Nd2SiO5 (space group P21/c), (10-1) surface
functional: ML-r²SCAN
remark: 4f levels left out
ionization potential: 6.26 eV

Fm-3m SrS(100) on Pnma GdScO3(100)
functional: ML-r2SCAN+rVV10
remark: this method failed a lab check
separation work: 0.78 J m-2

Ag₂CdPtSe₄ (space group Cmc2₁, no. 36)
functional: ML-r²SCAN
shear modulus G: 13.4 GPa

glassy Y₀.₄₆Si₀.₃₇Al₀.₁₇OxNy (N/(N+O) = 0.25)
functional: an ML model of a learned potential
mass density (ρ): 4.04 g/cm^3

film of Ni₃Ge (111) on SnNb₂O₆ (100)
functional: ML-r2SCAN+rVV10 with HSE06 band edges
remark: this method failed a lab check
Schottky barrier Φn: 0.95 eV

Ta₁₆ReSb₈W₇ (space group R3c, no. 161)
functional: ML-r2SCAN+rVV10
estimated energy gap: 0.00 eV

Rb₂CdCl₂Br₂ (space group I4/mmm, no. 139)
functional: ML-r²SCAN
electron effective mass m*: 0.46 mₑ

SrF₂ (110) with a La (111) overlayer
functional: ML-r2SCAN+rVV10 with HSE06 band edges
Schottky barrier Φn: 1.91 eV

Ca (100) deposited on BaSe (100)
functional: ML-r2SCAN+rVV10
remark: this method failed a lab check
separation work: 0.54 J m-2

CdGeAs₂ (space group I4̄2d, no. 122), As-on-Cd antisite (AsCd)
functional: ML-HSE
remark: further charges may be stable
ε(0/+1) − Ev: 0.54 eV

RuAl(110) on WSi2(001) (molybdenum disilicide structure)
functional: ML-r2SCAN+rVV10
remark: this method failed a lab check
ideal work of separation (W_sep): 4.22 J m-2

Fm-3m ScS(100) on Fm-3m Mg2Si(110)
functional: ML-r2SCAN+rVV10
remark: this method failed a lab check
separation work: 0.83 J m-2

glassy As₂₄Ge₂₄Se₅₂
functional: ML-r2SCAN+rVV10
remark: a learned potential made the glass
energy of formation: -0.10 eV per atom

Ni₃Sc(111) (space group Pm3̄m, no. 221)
functional: ML-BEEF-vdW, on RPBE's structures
O adsorption energy (BEEF-vdW): -1.08 eV

monolayer arsenene contacted by TiTe₂
functional: ML-r2SCAN+rVV10 with HSE06 band edges
remark: this method failed a lab check
Schottky barrier Φn: 1.31 eV

CaPr₂RuO₆ (space group P2₁/c, no. 14)
functional: ML-r²SCAN
remark: 4f levels left out
estimated energy gap: 0.38 eV